* MoCaO$_{4}$ in P4/nbm, Tm-on-Ca substitution: ML-r2SCAN with HSE06 band edges (remark: further charges may be stable; 4f levels left out) (+/0) charge transition level above the VBM 3.7 eV
* TaNa$_{3}$O$_{4}$ in C2/c, Ta self-interstitial: ML-r2SCAN with HSE06 band edges (remark: further charges may be stable) (+/0) charge transition level above the VBM 4.8 eV
* In$_{2}$Sr$_{2}$O$_{5}$ in C2/m, F-on-O substitution: ML-r2SCAN with HSE06 band edges (remark: further charges may be stable) (+/0) charge transition level above the VBM 3.0 eV
* Bi$_{2}$GdO$_{4}$I in P4/mmm, Cl-on-O substitution: ML-DFT-HSE06 (remark: further charges may be stable) (+/0) charge transition level above the VBM 2.1 eV
* SnSrS$_{3}$ in Pnma, H interstitial defect: ML-DFT-HSE06 (remark: further charges may be stable) (+/0) charge transition level above the VBM 1.6 eV
* TiBa$_{2}$S$_{4}$ in P2$_{1}$/m, F-on-S substitution: ML-DFT-HSE06 (remark: further charges may be stable) (+/0) charge transition level above the VBM 2.4 eV
* Ga$_{2}$MgO$_{4}$ in Fd$\bar{3}$m, O self-interstitial: ML-DFT-HSE06 (remark: further charges may be stable) (+/0) charge transition level above the VBM 1.3 eV
* K$_{2}$GeSe$_{3}$ in P$\bar{1}$, I-on-Se substitution: ML-DFT-HSE06 (remark: further charges may be stable) (+/0) charge transition level above the VBM 1.6 eV
* GaAsO$_{4}$ in P3$_{1}$21, Mo-on-As substitution: ML-DFT-HSE06 (remark: further charges may be stable) (+/0) charge transition level above the VBM 4.2 eV
* Cs$_{3}$NO$_{3}$S in P2$_{1}$/m, vacancy on the O sublattice: ML-r2SCAN with HSE06 band edges (remark: further charges may be stable) (+/0) charge transition level above the VBM 1.2 eV
* scheelite-type ZnSrF$_{4}$, La-on-Sr substitution: ML-r2SCAN with HSE06 band edges (remark: further charges may be stable) (+/0) charge transition level above the VBM 6.8 eV
* AlN in P6$_{3}$mc, Si-on-Al substitution: ML-DFT-r2SCAN (remark: further charges may be stable) (+/0) charge transition level above the VBM 5.3 eV
* SrCaSc2O5 in P4/mmm, Ce on Ca's site: ML-r2SCAN with HSE06 band edges (remark: further charges may be stable) (+/0) charge transition level above the VBM 4.1 eV
* Sn$_{6}$Na$_{2}$Ba$_{3}$O$_{16}$ in P2$_{1}$/c, Ba self-interstitial: ML-DFT-HSE06 (remark: further charges may be stable) (+/0) charge transition level above the VBM 3.5 eV
* CaFe$_{2}$O$_{4}$ in I4$_{1}$/a, vacancy on the O sublattice: ML-r2SCAN with HSE06 band edges (remark: further charges may be stable) (+/0) charge transition level above the VBM 2.3 eV
* V$_{3}$LaO$_{9}$ in P2$_{1}$/m, H interstitial defect: ML-DD-RSH-CAM (remark: further charges may be stable) (+/0) charge transition level above the VBM 2.1 eV
* AlSc$_{3}$P$_{4}$ in P$\bar{4}$3m, P-on-Al antisite defect: ML-DD-RSH-CAM (remark: further charges may be stable) (+/0) charge transition level above the VBM 1.5 eV
* InAsSe$_{3}$ in R$\bar{3}$, vacancy on the Se sublattice: ML-DD-RSH-CAM (remark: further charges may be stable) (+/0) charge transition level above the VBM 0.9 eV
* SnZn$_{2}$Se$_{4}$ in I$\bar{4}$, Ni-on-Zn substitution: ML-DFT-HSE06 (remark: further charges may be stable) (+/0) charge transition level above the VBM 0.1 eV
* Ca$_{3}$Ge$_{8}$P$_{14}$ in P2$_{1}$/c, vacancy on the P sublattice: ML-r2SCAN with HSE06 band edges (remark: further charges may be stable) (+/0) charge transition level above the VBM 0.5 eV
* AlGa$_{2}$As$_{3}$ in I$\bar{4}$m2, As-on-Al antisite defect: ML-DFT-HSE06 (remark: further charges may be stable) (+/0) charge transition level above the VBM 1.0 eV
* PbCu$_{2}$SiTe$_{3}$S in Cm, F-on-S substitution: ML-r2SCAN+rVV10 with HSE06 band edges (remark: further charges may be stable) (+/0) charge transition level above the VBM 0.8 eV
* ZnHgSe$_{2}$ in Pna2$_{1}$, Pm-on-Hg substitution: ML-r2SCAN+rVV10 with HSE06 band edges (remark: further charges may be stable; 4f levels left out) (+/0) charge transition level above the VBM 1.1 eV
* ZnS in F-43m, Co on Zn's site: ML-r2SCAN with HSE06 band edges (remark: further charges may be stable) (+/0) charge transition level above the VBM 0.3 eV